Properties predicted by machine learning for known or invented materials.

According to ML-r²SCAN, monoclinic CuLa2B4O10 in P2_1/c, monoclinic has an effective mass of a hole (m*h) of 18.5 m0.

According to ML-r²SCAN, Ir on H-terminated diamond(001) has a γ_int of 3.09 J m⁻².

At the ML-r²SCAN+U+rVV10 level, rhombohedral corrosive sublimate (HgCl2) in R-3m, rhombohedral (for T = 300 K) shows a κ_lat without phonon-isotope scattering of 1.13 W/(m K).

According to ML-r²SCAN, triclinic Co3V2SrGe3 in P-1, triclinic has a predicted band gap of 0.00 eV.